README: all listed values are machine-learned estimates of what the stated method would give and should not be cited as calculations or measurements. Some random noise has been added.

According to ML-predicted r2SCAN+rVV10, the film-substrate work of separation (including relaxation, with the impurity remaining on the surface where it is more stable) for a film of In(101) on zircon-type ScPO4(100) with 0.38 ML of P at the interface (remark: this method failed a lab check: a work of adhesion's change between two substrates) equals 0.4 J/m2.
The value we adopt for the ML-predicted HSE06 complex binding energy (sum of the two neutral formation energies minus that of the neutral pair) of the first-neighbour pair formed by a single As atom replacing Ca and As on the F sublattice in CaF2 (Fm-3m) is about 6.0 eV.
Within the ML-predicted r2SCAN+rVV10 approximation, the relaxed separation work (lower of the values for leaving the impurity on the film or on the substrate) for Au(111) on MgWO4(010) (wolframite structure) with S at 0.95 monolayer coverage where the two meet (remark: this method failed a lab check: a work of adhesion's change between two substrates) takes the value 0.4 J/m².
Q: What is the ML-predicted HSE06 total binding energy (energy released on assembling the neutral cluster from isolated neutral defects) for the dopant-decorated vacancy ZnBi2V in germanium? A: 4.26 eV.
